{"compound": "gallium manganese chloride GaMn2Cl6", "space_group": "R3", "method": "ML-r²SCAN+rVV10 shifted to the HSE06 gap", "η_max of an ideal 0.5 μm thick solar cell (direct transitions only) [%]": 0.0}
{"compound": "intermetallic Hf2CoNi", "space_group": "P2_1/m", "method": "ML-r2SCAN meta-GGA", "maximum integrated spin magnetization within an atomic sphere [μ_B]": 0.74}
{"compound": "tantalum titanium selenide TaTi2Se4", "space_group": "C2/m", "method": "ML-r2SCAN meta-GGA", "K/μ": 1.56}
{"compound": "ordered Ga0.75Al0.25P", "space_group": "I-42m", "system": "P on the Ga site, in the growth that favours it most", "method": "ML-r²SCAN with HSE06 band edges", "remark": "further charges may be stable", "charge-state +1 formation energy (E_F at the VB maximum) [eV]": 0.67}